This document contains no calculations or measurements, only machine-learned estimates of what each named method would give. Some random noise has been added.

For the La-Hf pair (La_Ge–Hf_i) in diamond-cubic Ge, estimated HSE06 gives the binding energy (positive if they attract) (between neutral defects) as 1.9 eV.
Based on estimated HSE06, the binding energy (positive if they attract) (between neutral defects) for In on Si's site next to Ru on Si's site in zinc-blende SiGe (F-43m, an ordered alloy) is estimated at 0.5 eV.
Using estimated r2SCAN, we find that the segregation energy (best interface site versus semiconductor bulk, negative values favour pile-up) for a single Ge atom replacing Si where Y2In meets Si (100) (remark: an idealized interface) is -0.5 eV.
Here the interfacial segregation energy (energy at the preferred interface site, taking the semiconductor interior as zero) for a single Cl interstitial in the interfacial region of alpha-FeSi2 (tetragonal)/Si (100) (remark: an idealized interface) is given by estimated r2SCAN as about -3.5 eV.
The best-site segregation energy that estimated r2SCAN assigns to a single Mg atom replacing Ge at the boundary between Ge (100) and a film of In (remark: an idealized interface) is about -1.1 eV.
With the estimated HSE06 functional, the complex binding energy (> 0 is attractive) for neutral pair from neutral constituents for Cu on Ge's site next to Sb on Ge's site in zinc-blende SiGe (F-43m, an ordered alloy) works out to 1.07 eV.
Next is N on O's site next to Ru on Ti's site in anatase TiO2 (I41/amd), where estimated HSE06 puts the pair binding energy for neutral defects (positive if bound) at about 1.2 eV.
Using estimated HSE06, we find that the binding energy (positive if they attract) (between neutral defects) for a vacancy of Si next to Zr on Si's site in zinc-blende SiGe (F-43m, an ordered alloy) is 2.8 eV.
Note that the estimated HSE06 binding energy Eb (neutral defects, isolated defects minus complex) for a Br substitutional on O adjacent to a Cl substitutional on O in rutile germania is about -0.4 eV.
The table lists the estimated r2SCAN minimum segregation energy (interface minus semiconductor interior, at the most favourable site) for C occupying one Si site at the SiGe (110) face beneath a layer of V3Si (A15) (remark: an idealized interface) as -0.84 eV.
When a Ti interstitial defect neighboring Sb at a substitutional site (Ti_{i}–Sb_{Ge}) in Ge is treated with estimated HSE06, the binding energy (neutral pair from neutral constituents, isolated defects minus complex) is about 0.56 eV.
